Formula, Symmetry, Functional, Permittivity at 633 nm (ε1)
Hf₆Ta₆CdGa₅, "Fmm2, orthorhombic", ML-r2SCAN, 3.3
Pd4As, P-421c, ML-r2SCAN, -4.2
Rh5Cu4In, P4/mmm, ML-r2SCAN, -7.2
MnFe₄Ac₂P, "I4/mcm, tetragonal", ML-r2SCAN, -0.8
Sr₄GaSnAs₆Pd₄Pt₄, "Amm2, orthorhombic", ML-r2SCAN, -2.2
Fe₆HgMn₂, "P6̄2m, hexagonal", ML-r2SCAN, -4.5
Ca₂Cu₃In, "Fmmm, orthorhombic", ML-r2SCAN, -11.4
TiMnRu2, Cm, ML-r2SCAN, 9.4